| crystal | space group | system | theory | remark | result |
|---|---|---|---|---|---|
| SrNb$_2$O$_6$ (101) on a MgO (100) substrate | - | - | ML-r²SCAN+rVV10 | this method failed a lab check | ideal work of separation (W$_{sep}$) 0.87 J/m2 |
| YBO2Se | Cmc21 | Be on B's site | ML-r²SCAN with HSE06 band edges | further charges may be stable | ε(0/−) − E$_v$ 0.27 eV |
| In0.375Al0.4375Ga0.1875As/In0.625Al0.375As0.8125Sb0.1875 on GaSb(001) | - | - | ML-HSE06 + SOC | this method failed a lab check | valence band offset E$_v$(first layer) − E$_v$(second layer) -0.06 eV |
| RbAgI$_2$ | P4/mmm | - | ML-r²SCAN+rVV10 | - | compression modulus 22.5 GPa |
| BaSr$_2$Mg$_9$Ga$_2$Ge$_2$Ru$_2$ | Cm | - | ML-r2SCAN | - | plasma frequency 2.71 eV |
| Ag$_2$CuSiSe$_4$ | I-4 | (110)-oriented surface | ML-r2SCAN | - | adsorption energy E$_{ads}$ of H at the r2SCAN level -0.39 eV |
| a-SiO$_2$/a-HfO$_2$ interface with Li–Ge oxide interlayer (cation ratio 75:25) | - | - | ML-r2SCAN | a learned potential made the glass; this method failed a lab check; the HfO2 is largely crystalline | gate threshold voltage shift -0.713 V |
| LaLuO$_3$/Ba$_x$Pb$_{1-x}$ZrO$_3$ (x = 0.5) heterojunction on LaLuO$_3$(001) | - | - | an ML model of a dielectric-dependent hybrid + SOC | this method failed a lab check | conduction band offset E$_c$(second layer) − E$_c$(first layer) -2.31 eV |
| Nb$_2$Mn$_3$C$_3$ | C2/m | (113)-oriented surface | ML-r2SCAN | - | vacuum work function 4.03 eV |
| La3Gd5O12 | I212121 | temperature: 300 | ML-r2SCAN | - | direction-averaged phonon thermal conductivity of the isotopically pure crystal at 300 K from the Boltzmann transport equation with r2SCAN 7.1 W m-1 K-1 |
| δ-NbN (100)/ZnGeAs$_2$ (101) interface | - | - | ML-r²SCAN+rVV10 with HSE06 band edges | this method failed a lab check | electron injection barrier 0.75 eV |
| Li$_6$Ta$_2$SiSe$_{10}$ | P2$_1$/c | calculated at 300 K | ML-r2SCAN | - | κ$_{lat}$ without phonon-isotope scattering 0.71 W m-1 K-1 |
| SrCoH$_4$C$_4$N$_8$ | P2$_1$/c | - | ML-r2SCAN | - | ε$_s$ 6.09 |
| RhCuGa2 | P21 | (100) surface | ML-r²SCAN+rVV10 | - | E$_{surf}$ 1.55 J/m2 |
| a-SiO$_2$/a-HfO$_2$ interface with In–Nd oxide interlayer (cation ratio 50:50) | - | - | ML-r2SCAN | a learned potential made the glass; this method failed a lab check; the HfO2 is largely crystalline | gate threshold voltage shift -0.383 V |
| P$_4$O$_6$Se$_4$ | I-4c2 | - | ML-r2SCAN | - | ion-clamped dielectric constant (r²SCAN) 3.22 |